Estimates for ideal, clean interfaces

crystal	method	remark	result
tetragonal Ta₃B₂(100)/cubic Ag(110)	ML-predicted r2SCAN+rVV10	-	work per unit area to separate the interface into two free surfaces 2.63 J/m²
Pbam Ru5Si3(010) on I4/mmm Hf3Te2(001)	ML-predicted r2SCAN+rVV10	-	work per unit area to separate the interface into two free surfaces 1.18 J/m²
cubic CdS(110)/orthorhombic SrSnO₃(001)	ML-predicted r2SCAN+rVV10	-	work per unit area to separate the interface into two free surfaces 1.3 J/m²
hexagonal TiB₂(0001)/tetragonal Si₃Ge(210) [diamond structure (310)]	ML-predicted r2SCAN+rVV10	this method failed a lab check: work of separation	work per unit area to separate the interface into two free surfaces 3.95 J/m²
cubic ErMg(110)/tetragonal CaWO₄(001)	ML-predicted r2SCAN+rVV10	this method failed a lab check: work of separation	work per unit area to separate the interface into two free surfaces 1.51 J/m²
monoclinic ZnWO₄(110)/trigonal Sm₂O₂S(0001)	ML-predicted r2SCAN+rVV10	-	work per unit area to separate the interface into two free surfaces 1.42 J/m²
Ir(001)/Pt-terminated PtCoO₂(0001) (delafossite type) interface	ML-predicted r2SCAN+rVV10	this method has passed no lab check, and failed one on pairs that react	reversible work per unit area to separate the interface into two free surfaces 5.92 J/m²
Pnma SrCaSn(100) on P4/nmm Ba2OTe(001)	ML-predicted r2SCAN+rVV10	-	work per unit area to separate the interface into two free surfaces 0.72 J/m²